We used a machine-learned model to estimate what the named method would give for every value below; these are not calculations or measurements. Some random noise has been added.

Entry for the Nb/Si(110) interface with the Mg-on-Si substitution (remark: an idealized interface): ML-estimated r2SCAN interface segregation energy (lowest-energy interface site minus semiconductor bulk site) = -3.0 eV.
We consider As on a host lattice site placed at the amorphous ScTaO4-on-Si(001) interface (remark: an idealized interface; a learned potential made the glass), for which the ML-estimated r2SCAN segregation energy (final minus initial energy as the dopant leaves the semiconductor interior for the best interface site) is -0.18 eV.
Note on the Co_i defect held at the dopant-decorated vacancy In3V in germanium: interstitial detachment energy (cost of moving the added interstitial far from the cluster, all species neutral) with ML-estimated HSE06 is about 1.1 eV.
ML-estimated HSE06 pairing energy (isolated neutral defects minus neutral pair, positive if bound) for Sc substituting for Ga immediately neighbouring Te on the As sublattice in InGaAs2 (P-4m2): 0.3 eV.
Modelling a single N interstitial at the boundary between Si(111) and a film of LaGe (remark: an idealized interface) with ML-estimated r2SCAN, one finds that the dopant segregation energy (best interface site relative to the semiconductor interior, negative if the interface is preferred) is about -2.2 eV.
For the defect binding energy (pair and separate parts all uncharged, positive means bound) for the defect formed when a vacancy left by a missing N atom captures the Zr interstitial in BN (P63/mmc), the ML-estimated HSE06 value is 3.2 eV.
Note that the ML-estimated HSE06 defect-pair binding energy (all species neutral, positive for attraction) for the Ru_i defect with one W atom in place of a host Ge atom as its nearest neighbour in SiGe (F-43m) is 1.73 eV.
Modelling a defect pair in InP (F-43m) with Sc at an interstitial site next to one Cl atom in place of a host P atom with ML-estimated HSE06, one finds that the binding energy (cost of moving the two defects far apart, all species neutral) is 0.02 eV.
Property: work of adhesion (energy per area to part the interface into relaxed surfaces, leaving the impurity where the energy is lower); system: the Cr(110)-on-Pd2Si(10-11) (Fe2P structure) interface carrying an amount of Cr equivalent to 0.57 ML (remark: this method has passed no lab check, and failed one on pairs that react); ML-estimated r2SCAN+rVV10 value: 3.7 J/m².
In the case of a layer of Al(001) on a substrate of rock salt-type MgO(001) with 11.4 atoms of Mg per square nanometre sandwiched between them (remark: not checked against measurements), the work of separation (relaxed, with the impurity staying on whichever surface gives the lower energy) from ML-estimated r2SCAN is about 0.26 J/m².
In ML-estimated HSE06, the pair stabilization energy (energy saved by combining two neutral defects into a neutral complex) associated with the nearest-neighbour pair of S at an interstitial site and the Ti-on-Cd substitution in CdTe is 2.7 eV.
ML-estimated HSE06 | substitutional La on the Ge site next to Cr at a site normally held by Si in SiGe, ordered as zinc blende (the real alloy is random) (remark: all defects neutral) | pair binding energy | 2.4 eV
The ML-estimated r2SCAN prediction for the bulk-to-interface segregation energy of Al on the Ge sublattice at an interface site in the Nb3Au2/Ge(001) stack (remark: an idealized interface) is about -0.9 eV.
Note on an interstitial Sc atom and Si substituting for Ga in adjacent positions in the wurtzite GaN lattice: neutral-pair binding energy (positive when the pair is more stable than its separate neutral parts) with ML-estimated HSE06 is 0.4 eV.
